Surrogate-model predictions

Crystal	Method	Remark	Result
Fddd TiSi2(010) on P-3m1 SrMg2Sb2(10-11)	ML-predicted r²SCAN+rVV10	this method failed a lab check: work of separation	work of interfacial separation 1.1 J m⁻²
Im-3m W(111) on Cmcm Pd3S(001)	ML-predicted r²SCAN+rVV10	-	work of interfacial separation 4.42 J m⁻²
3C-Ag (100) on top of rhombohedral RbLuS2 (10-14)	ML-predicted r²SCAN+rVV10	this method failed a lab check: work of separation	work of interfacial separation 0.67 J m⁻²
Tl (0001)/scheelite-type CaWO4 (112)	ML-predicted r²SCAN+rVV10	this method failed a lab check: a work of adhesion's change between two substrates	work of separation (WoS) 0.44 J m⁻²
cubic MgAg (111) on top of body-centered cubic Ta (100)	ML-predicted r²SCAN+rVV10	-	work of interfacial separation 3.06 J m⁻²
hexagonal ScB2 (0001) on top of cubic TbHg (111)	ML-predicted r²SCAN+rVV10	-	work of interfacial separation 3.99 J m⁻²
cubic HfW2 (100) on top of tetragonal ZnGa2Se4 (001)	ML-predicted r²SCAN+rVV10	this method failed a lab check: work of separation	work of interfacial separation 3.88 J m⁻²
Fm-3m LaMg3(111) on P63/mmc Os(0001)	ML-predicted r²SCAN+rVV10	-	work of interfacial separation 3.51 J m⁻²
trigonal IrGe4 (10-10) on top of rhombohedral InF3 (01-12)	ML-predicted r²SCAN+rVV10	this method failed a lab check: work of separation	work of interfacial separation 0.91 J m⁻²
B2 TbZn (110) on top of tetragonal WSi2 (101)	ML-predicted r²SCAN+rVV10	-	work of interfacial separation 3.12 J m⁻²
CrB-type TaB (010) on top of tetragonal AgInSe2 (101)	ML-predicted r²SCAN+rVV10	this method failed a lab check: work of separation	work of interfacial separation 2.78 J m⁻²
Fm-3m Cu(111) on R-3m KErS2(0001)	ML-predicted r²SCAN+rVV10	this method failed a lab check: work of separation	work of interfacial separation 0.37 J m⁻²
orthorhombic Cu3Ge (001) on top of orthorhombic Ir3Si4 (100)	ML-predicted r²SCAN+rVV10	-	work of interfacial separation 2.52 J m⁻²
TiAl3-type NbGa3 (001) on top of body-centered cubic Nb (100)	ML-predicted r²SCAN+rVV10	-	work of interfacial separation 3.54 J m⁻²
CuPd (110)/Zr-terminated orthorhombic perovskite-type CaZrO3 (010)	ML-predicted r²SCAN+rVV10	this method failed a lab check: a work of adhesion's change between two substrates	work of separation (WoS) 1.39 J m⁻²
A-Nd2O3 (0001) on top of rhombohedral RbErS2 (0001)	ML-predicted r²SCAN+rVV10	-	work of interfacial separation 0.21 J m⁻²
NaCl-type KI (100) on top of cubic Cu3NbS4 (100)	ML-predicted r²SCAN+rVV10	-	work of interfacial separation 0.5 J m⁻²
Co (0001)/rutile-type RuO2 (100)	ML-predicted r²SCAN+rVV10	this method has passed no lab check, and failed one on pairs that react	work of separation (WoS) 3.08 J m⁻²
monoclinic Nb2Se3 (10-1) on top of cubic BaSe (100)	ML-predicted r²SCAN+rVV10	this method failed a lab check: work of separation	work of interfacial separation 0.44 J m⁻²
cubic BaO (100) on top of antifluorite K2Te (110)	ML-predicted r²SCAN+rVV10	-	work of interfacial separation 0.33 J m⁻²
cubic ZnSe (111)B on top of scheelite-type SrZnF4 (112)	ML-predicted r²SCAN+rVV10	-	work of interfacial separation 0.69 J m⁻²
cubic Ti2C (100) on top of tetragonal KGa3 (112)	ML-predicted r²SCAN+rVV10	this method failed a lab check: work of separation	work of interfacial separation 2.1 J m⁻²
P63/mmc Co(0001) on Fm-3m Rb2TeCl6(111)	ML-predicted r²SCAN+rVV10	this method failed a lab check: work of separation	work of interfacial separation 0.72 J m⁻²
cubic TiN (100) on top of 413 MAX phase AlTi4N3 (0001)	ML-predicted r²SCAN+rVV10	-	work of interfacial separation 3.15 J m⁻²